Surrogate-model predictions

Q: What does surrogate HSE06 give for Si on Mo's site next to interstitial Fe in molybdenite (MoS2) (P63/mmc)?
A: The binding energy (positive if they attract) (Si_Mo(-2) + Fe_i(+1) → Si_Mo–Fe_i(-1)) is 1.44 eV.

Task: estimate the ML-estimated HSE06 result for Ca occupying one Si site immediately neighbouring a single B atom replacing Si in α-quartz SiO2.
Answer: binding energy (attraction positive) for B_Si(+1) + Ca_Si(+1) → B_Si–Ca_Si(+2) 1.96 eV

Q: What does ML-estimated HSE06 give for a nearest-neighbor pair of a copper interstitial and a Te_Si substitution in diamond cubic Si?
A: The binding energy (positive if they attract) (between neutral defects) is 0.61 eV.

Task: estimate the surrogate HSE06 result for the H_i defect as a nearest neighbour of the Fe_Hf substitutional defect in HfSiO4 (I41/amd).
Answer: binding energy, neutral complex from neutral partners 5.51 eV